Predictions of a model fitted to DFT for materials that may not exist (not calculations):

Sc2Ir2In3Bi (Cm) by ML-r2SCAN => plasma frequency 3.4 eV
scandium titanium tin nitride (Sc2TiSnN) (P4/mmm, No. 123) by ML-r2SCAN => plasma frequency 2.7 eV
BeTa4Se4S4 (F-43m, No. 216) by ML-r2SCAN+rVV10, from the Fermi surface => mean plasma frequency 1.4 eV
Ir-Ga-Rh compound IrGa2Rh (Cmcm, No. 63) by ML-r2SCAN => plasma frequency 5.0 eV
cesium neptunium telluride (Cs2Np2Te5) (Pmma, No. 51) by ML-r2SCAN+rVV10 => plasma frequency 1.2 eV
TlCuPdF5 (Imma) by ML-r2SCAN => plasma frequency 0.9 eV
Al-Co-Rh compound Al4CoRh5 (C2/m, No. 12) by ML-r2SCAN => plasma frequency 3.6 eV
scandium zirconium arsenide (ScZr2As2) (P4/mbm, No. 127) by ML-r2SCAN => plasma frequency 2.4 eV
Zr-Ir-Rh compound Zr8Ir2Rh (C2/m, No. 12) by ML-r2SCAN => plasma frequency 2.8 eV
vanadium rhenium silicide (VReSi4) (C2/m, No. 12) by ML-r2SCAN => plasma frequency 3.3 eV
titanium ruthenium silicide (TiRuSi) (P21/m, No. 11) by ML-r2SCAN => plasma frequency 2.3 eV
Hf5AuSb3 (P63/mcm) by ML-r2SCAN => plasma frequency 2.9 eV
molybdenum arsenide (Mo2As) (P-31m, No. 162) by ML-r2SCAN+rVV10, from the Fermi surface => mean plasma frequency 3.7 eV
In6SiHg2GeBi6 (P3m1, No. 156) by ML-r2SCAN+rVV10 => plasma frequency 2.3 eV
manganese chromium niobium telluride (MnCrNbTe4) (Cm, No. 8) by ML-r2SCAN => plasma frequency 1.3 eV
Zr4Nb2Ga2NiTe13 (C2) by ML-r2SCAN+rVV10 => plasma frequency 1.0 eV
Al2ZnAgGe9Pt6 (Fm-3m, No. 225) by ML-r2SCAN => plasma frequency 3.9 eV
hafnium tantalum iron arsenide (HfTa2Fe4As4) (Pm, No. 6) by ML-r2SCAN => plasma frequency 1.1 eV
Ti-Ta-Bi compound TiTaBi (P4332, No. 212) by ML-r2SCAN => plasma frequency 2.1 eV
Rh5Bi4Ga4 (I4/m) by ML-r2SCAN => plasma frequency 3.3 eV
yttrium gold silicide (Y2Au3Si2) (Cmmm, No. 65) by ML-r2SCAN => plasma frequency 4.3 eV
lanthanum titanium antimonide (La4Ti3Sb8) (P-4m2, No. 115) by ML-r2SCAN+rVV10 => plasma frequency 3.0 eV
Y-Fe-Ir compound Y2FeIr2 (Immm, No. 71) by ML-r2SCAN => plasma frequency 3.1 eV
calcium nickel zinc germanide (Ca2Ni3ZnGe4) (P-4m2, No. 115) by ML-r2SCAN => plasma frequency 5.1 eV
Hf-Zr-Al compound Hf3Zr2Al (P41, No. 76) by ML-r2SCAN => plasma frequency 2.4 eV
Sc-Hf-Zr compound Sc6HfZr3 (P21/m, No. 11) by ML-r2SCAN => plasma frequency 1.9 eV
Ac-Mg-Sc-Zn compound Ac8Mg9Sc4Zn3 (I4/mmm, No. 139) by ML-r2SCAN => plasma frequency 2.1 eV
iron cobalt gallium nitride (FeCo2GaN) (P4/mmm, No. 123) by ML-r2SCAN => plasma frequency 2.7 eV
La10In9Cu3As6Pd12 (P3m1, No. 156) by ML-r2SCAN => plasma frequency 2.6 eV
Pd-Rh-Au compound Pd2Rh5Au2 (C2/m, No. 12) by ML-r2SCAN => plasma frequency 4.6 eV
Dy-Cu-Be compound DyCu4Be (P-6m2, No. 187) by ML-r2SCAN => plasma frequency 5.4 eV
Zr-Ti-Co compound ZrTiCo4 (F-43m, No. 216) by ML-r2SCAN => plasma frequency 3.2 eV